{"formula": "RbInPb", "sg": "Imma", "xc": "ML-r2SCAN meta-GGA", "E_form [eV atom⁻¹]": -0.24}